# Predictions of a model fitted to DFT for known or invented materials (not first-principles results)

Calculations on the dilute limit of Ba doping in Au with ML-DFT-r2SCAN yield an enthalpy of solution from the pure element of -0.3 eV.
With ML-DFT-r2SCAN, we obtain for a dilute Y solute in Ni (space group Fm-3m) an enthalpy of solution from the pure element of 0.7 eV.
Calculations on a dilute Sn solute in Ti (space group Im-3m) with ML-DFT-r2SCAN yield an enthalpy of solution from the pure element of -1.3 eV.
Calculations on the dilute limit of Pt doping in Zr (space group P6_3/mmc) with ML-DFT-r2SCAN yield an enthalpy of solution from the pure element of -1.3 eV.
With ML-DFT-r2SCAN, we obtain for the dilute limit of V doping in Rh an enthalpy of solution from the pure element of -1.7 eV.
Calculations on a dilute Se solute in Pt (space group Fm-3m) with ML-DFT-r2SCAN yield an enthalpy of solution from the pure element of 1.4 eV.
With ML-DFT-r2SCAN, we obtain for the dilute limit of S doping in Ru (space group P6_3/mmc) an enthalpy of solution from the pure element of 1.6 eV.
Calculations on the dilute limit of Ga doping in Bi (space group R-3m) with ML-r2SCAN+rVV10 yield an enthalpy of solution from the pure element of 0.6 eV.
With ML-DFT-r2SCAN, we obtain for the dilute limit of Ru doping in Ta (space group Im-3m) an enthalpy of solution from the pure element of -1.3 eV.